Compound	Space group	Theory	Logarithmic volume derivative of the magnetic moment
manganese molybdenum fluoride MnMoF6	C2/m, monoclinic	ML-r2SCAN+U	0.05
calcium ruthenium fluoride CaRuF6	R-3, rhombohedral	ML-r2SCAN+U	0.00
sodium nickel oxide Na2NiO2	Cmc21, orthorhombic	ML-r2SCAN+U+rVV10	0.11
MnSb3Se8	R-3m	ML-r2SCAN+rVV10	0.30
Y-V-Cu-Ni compound Y2V9Cu3Ni3	P4/mbm, tetragonal	ML-DFT-r2SCAN	3.94
Ni-Cu-Y compound Ni8CuY2	C2/m, monoclinic	ML-DFT-r2SCAN	2.27
BaSr6Ir	C2/c	ML-DFT-r2SCAN	-0.30
yttrium ruthenium rhodium carbide YRu2RhC	P4/mmm, tetragonal	ML-DFT-r2SCAN	5.40